# Output of a DFT surrogate for real and hypothetical materials (not calculations)

ML-HSE predicts that K2 N6 O12 Pb1 Pd1 in Fmmm has a predicted bandgap energy of 2.84 eV.

ML-HSE gives Ca1 La3 S3 Se8 in R-3m a predicted bandgap energy of 0.00 eV.

ML-HSE gives Bi1 H2 O6 Pa1 in P-1 a predicted bandgap energy of 3.04 eV.

ML-HSE gives Cs2 H3 I3 Na4 Se3 in P-4m2 a predicted bandgap energy of 3.94 eV.

ML-HSE predicts that double perovskite Sr2NdBiO6 (remark: 4f levels left out) has a predicted bandgap energy of 3.58 eV.

ML-HSE predicts that Ca13Sn6Ge7Te2Se24 in R3 has a predicted bandgap energy of 1.29 eV.

ML-HSEsol predicts that Al7 O48 Os1 Y24 in Cm has a predicted bandgap energy of 2.35 eV.

ML-HSE predicts that F5 Na1 O1 Rb2 Sn1 in I4mm has a predicted bandgap energy of 4.78 eV.

ML-HSE predicts that Ge1 N2 Sc2 Se1 in C2 has a predicted bandgap energy of 1.21 eV.

ML-HSE predicts that C12H12BeI2N6 in Cc has a predicted bandgap energy of 2.83 eV.

ML-HSE predicts that Ag1 Cd1 K1 O10 Si4 in P-1 has a predicted bandgap energy of 4.15 eV.

ML-HSE gives Ce1 Co1 F6 K1 in P-31c a predicted bandgap energy of 4.15 eV.

ML-HSE predicts that Bi1 Br2 Cl1 S1 Se3 W2 in P1 has a predicted bandgap energy of 1.67 eV.

ML-HSE predicts that C13H13F3O2 in P-1 has a predicted bandgap energy of 4.51 eV.

ML-HSE gives Au1 Bi2 O6 Pd1 in P2_1/c a predicted bandgap energy of 1.16 eV.

ML-HSE predicts that Ga1 Mg4 Pt2 Si1 in P-6m2 has a predicted bandgap energy of 0.00 eV.